Neural-network predictions for possibly hypothetical materials (not first-principles results):

The (001) facet of copper vanadium oxide CuV$_{3}$O$_{8}$ in P$\bar{1}$ (from the bulk band edges) was studied in ML-r2SCAN, where its ionization potential equals 6.8 eV. Within ML-r2SCAN, the Pd(Bi) alloy at 550 K is found to have a free energy of segregation to grain boundaries of -0.4 eV. non-crystalline TaYON (25.5 at.% Ta, 5.6 at.% Y, 62.7 at.% O and 6.2 at.% N) was studied in ML-r²SCAN with HSE06's shift (remark: a learned potential made the glass; this method failed a lab check), where its predicted Tauc gap equals 4.1 eV. the β-AlGaO$_{3}$/β-(Al$_{x}$Ga$_{1-x}$)$_{2}$O$_{3}$ (x = 0.75) heterojunction grown on β-Ga$_{2}$O$_{3}$(001) was studied in an ML model of a dielectric-dependent hybrid + spin-orbit coupling (remark: this method failed a lab check), where its hole barrier from the first layer into the second equals 0.2 eV. Within ML-r²SCAN+rVV10, the Ti$_{2}$CCl$_{2}$/molybdenum disulfide monolayer contact is found to have a unrelaxed work of separation of 0.3 J/m². Mg on In's site in InGa3O6 in P-1 was studied in ML-DD-RSH-CAM (remark: further charges may be stable), where its transition level above valence band (0/-1) equals 2.1 eV. Bi$_{3}$Se$_{4}$(0001) on hexagonal molybdenum disulfide (0001) was studied in ML-r²SCAN+rVV10 with HSE06 band edges (remark: this method failed a lab check), where its electron barrier equals 0.6 eV. A Si-for-As substitution in Sc$_{3}$AsS$_{3}$ in Pm$\bar{3}$m was studied in an ML model of the study of a defect (r²SCAN+rVV10, against HSE06's band edges, with one trapped carrier's self-interaction removed) (remark: further charges may be stable), where its defect's formation energy in mid-gap, under the growth that favours it equals 1.1 eV.